Approximate values from a learned model for possibly hypothetical materials (not calculations).

Formula, Space group, Case, Functional, Remark, Result
RbAl₂P₅O₁₆, Pc, -, ML-r2SCAN meta-GGA, -, bulk modulus 57 GPa
Ga₃O₃(AsO₄), R3m, -, ML-TASK, -, predicted band gap 4.67 eV
olivine-type Ca₂SnS₄, -, "Ca/Sn site exchange, charge: 0", ML-r2SCAN meta-GGA, -, energy to exchange two nearby atoms 2.50 eV
Sb(0001)/CaWO₄(112), -, -, ML-r2SCAN+rVV10, this method failed a lab check, work of separation 0.31 J/m²
CoSeF (101), P2/m, from the bulk band edges, ML-r2SCAN meta-GGA, -, ionization potential 5.90 eV
K₃Bi₂InS₆, R3̄m, -, ML-r2SCAN+rVV10, -, bulk modulus 47.6 GPa
Ba₂Pd₃AuSb₄, I4̄m2, -, ML-r2SCAN meta-GGA, -, bulk modulus 75 GPa
SrBiVO₅ (11̄0), P1, from the bulk band edges, ML-HSE06 hybrid DFT, -, ionization potential 6.87 eV